Calculated results with some random noise added

approximate DFT-HSE06 run on m-zirconium dioxide, Sr–vacancy complex (SrZr–VO) (remark: the host may rearrange around Sr_Zr–v_O(+2)) finished: transition level (2+/0) above E_v = 0.99 eV
approximate DFT-HSE06 run on wurtzite aluminum nitride, Be–Zn complex (BeAl–ZnAl) finished: acceptor level (0/-) above E_v = 1.01 eV
approximate DFT-HSE06 run on alpha-gallium(III) nitride, Li–H complex (Li_Ga–Hᵢ) finished: donor level (+/0) above E_v = 0.25 eV
approximate DFT-HSE06 run on diamond cubic silicon, Zn–Li complex (Zn_Si–Liᵢ) (remark: at or just beyond a band edge in HSE06) finished: donor level (+/0) above E_v = -0.45 eV
approximate DFT-HSE06 run on monoclinic gallium(III) oxide, Li–Sn complex (LiGa–SnGa) finished: acceptor level (0/-) above E_v = 1.57 eV
approximate DFT-HSE06 run on 4H-silicon carbide, Sc–Si complex (ScSi–SiC) (remark: Sc_Si–Si_C(+4) may not be converged) finished: transition level (4+/3+) above E_v = 0.21 eV
approximate DFT-HSE06 run on sinoite (disilicon dinitride oxide), B–vacancy complex (BSi–VO) finished: acceptor level (0/-) above E_v = 4.08 eV
approximate DFT-HSE06 run on corundum (aluminum oxide), C–H complex (C_Al–Hᵢ) (remark: C_Al–H_i(-2) has rearranged away from the named sites) finished: transition level (0/2-) above E_v = 6.2 eV